Estimates, from a fitted model

Columns: ML-estimated characteristic Debye temperature [kelvin]; ML-estimated mean atomic volume [Å³]
Co0.66Fe1.34CrGa (F-43m) = 423, 12.07
LaNi2P1.01Si0.99 = 409, 15.95
Mg3Sb1.99S0.01 = 229, 26.2
TlH4NSC5O3 (C2) = 213, 12.34
Ti0.15Ta0.85C = 627, 10.86
Sc0.63Nb0.37Fe2 (P63/mmc) = 434, 13.92
SrCu2As1.8P0.2 = 258, 18.71
CeZn13 = 341, 16.05
Li3Ca2SbP2O9 = 453, 12.27
PdSi2.98B0.02P4 = 481, 18.02
RbZnAsO4 = 284, 16.79
Co1.9BIr0.1 = 530, 9.02
CaSb12Os4 = 268, 23.5
LaSr0.81Ba0.19NiO4 = 388, 13.31
LiCaBaSn6Cu20 = 295, 15.65
Zr3Ir5Si2 = 337, 15.70
CrAgFeCoNi = 330, 12.92
CaHfSi2O7 = 547, 12.29
Ca3Fe(CN)3 = 419, 15.15
Zr3.64Sn0.36 = 257, 23.0
ScV2Sn20 (Fd-3m) = 200, 25.5
FeNiSnCo = 319, 13.29
NaGeSe2 = 201, 25.5
CrNi6N6 (Fd-3m) = 514, 9.45